Estimates for ideal, clean interfaces

crystal & functional & remark & result \\
\hline
trigonal HfSe$_{2}$(0001) deposited on orthorhombic BaPdS$_{2}$(010) & ML-predicted r2SCAN+rVV10 & - & work of separation per unit area 0.41 J/m2 \\
cubic Ni$_{3}$Si(111) deposited on hexagonal Ta$_{2}$GaC(0001) & ML-predicted r2SCAN+rVV10 & - & work of separation per unit area 5.27 J/m2 \\
tetragonal FePt(100) deposited on cubic LiCl(100) & ML-predicted r2SCAN+rVV10 & this method failed a lab check: work of separation & work of separation per unit area 0.9 J/m2 \\
orthorhombic NiGe(101) deposited on tetragonal MoSi$_{2}$(001) & ML-predicted r2SCAN+rVV10 & - & work of separation per unit area 3.13 J/m2 \\
tetragonal Ti$_{5}$Se$_{4}$(110) deposited on cubic MgCu$_{2}$(100) & ML-predicted r2SCAN+rVV10 & - & work of separation per unit area 1.31 J/m2 \\
cubic ScPt$_{3}$(111) deposited on orthorhombic NdBO$_{3}$(011) & ML-predicted r2SCAN+rVV10 & this method failed a lab check: work of separation & work of separation per unit area 1.51 J/m2 \\
rhombohedral CuInO$_{2}$(01$\bar{1}$2) deposited on tetragonal CuGaTe$_{2}$(110) & ML-predicted r2SCAN+rVV10 & - & work of separation per unit area 0.9 J/m2 \\
trigonal SrMg$_{2}$N$_{2}$(0001) deposited on monoclinic BaBiO$_{3}$(001) & ML-predicted r2SCAN+rVV10 & - & work of separation per unit area 1.3 J/m2 \\
I41md TaP(001) on P63/mcm Sc5Ge3(0001) & ML-predicted r2SCAN+rVV10 & - & work of separation per unit area 3.32 J/m2 \\
P63/mmc InSe(0001) on I-42m Ag2BaGeS4(100) & ML-predicted r2SCAN+rVV10 & - & work of separation per unit area 0.24 J/m2 \\
I-4 Cu2ZnSnSe4(001) on Fd-3m Ge(100) & ML-predicted r2SCAN+rVV10 & - & work of separation per unit area 1.33 J/m2 \\
C-ended Ti$_{3}$AlC(111) (antiperovskite structure)–Ag(111) interface & ML-predicted r2SCAN+rVV10 & this method has passed no lab check, and failed one on pairs that react & interface separation energy 2.31 J/m2 \\
tetragonal Zr$_{2}$Ni(110) deposited on TiO$_{2}$(101) (P4$_{2}$/mnm) & ML-predicted r2SCAN+rVV10 & this method failed a lab check: work of separation & work of separation per unit area 3.3 J/m2 \\
TiSi-ended Ti$_{5}$Si$_{3}$(10$\bar{1}$1) (Mn5Si3 structure)–V(110) interface & ML-predicted r2SCAN+rVV10 & this method has passed no lab check, and failed one on pairs that react & interface separation energy 3.94 J/m2 \\
monoclinic TaSb$_{2}$(10$\bar{1}$) deposited on orthorhombic Ca$_{2}$Ge(100) & ML-predicted r2SCAN+rVV10 & this method failed a lab check: work of separation & work of separation per unit area 1.3 J/m2 \\
C2/m CuAl(10-1) on P63/mmc AlTi4N3(0001) & ML-predicted r2SCAN+rVV10 & - & work of separation per unit area 3.95 J/m2 \\